Surrogate-model predictions

crystal; method; remark; work of separation [J/m²]
TaB₂(101̄1)/Ir(111); surrogate r²SCAN+rVV10; -; 4.08
Cu(110)/SiSe₂(010); surrogate r²SCAN+rVV10; this method failed a lab check: work of separation; 0.66
Ti(101̄0)/HgPo(110); surrogate r²SCAN+rVV10; -; 2.9
Pb(111) deposited on SnO₂(110); surrogate r²SCAN+rVV10; this method failed a lab check: a work of adhesion's change between two substrates; 0.97
HfSi₂(010)/SrCaSi(001); surrogate r²SCAN+rVV10; this method failed a lab check: work of separation; 1.67
ThRh₃(100)/RuB₂(110); surrogate r²SCAN+rVV10; -; 4.69
Rh(111) deposited on CaWO₄(001); surrogate r²SCAN+rVV10; this method failed a lab check: a work of adhesion's change between two substrates; 0.81
Pd₇Se₂(001)/AlInP₂(100) [zincblende (110)]; surrogate r²SCAN+rVV10; this method failed a lab check: work of separation; 2.11